Estimated by a model fitted to DFT

Crystal  Symmetry  System  Theory  Binding energy (positive if they attract) (between neutral defects) [eV]
monoclinic HfO2  P21/c  Be on Hf's site next to F on O's site  surrogate HSE06  4.92